Surrogate-model predictions

- P-421c Pd4Se (001) covered by P63/mmc Ti3SiC2 (0001): ML-r2SCAN+rVV10 ideal work of separation 5.09 J m⁻²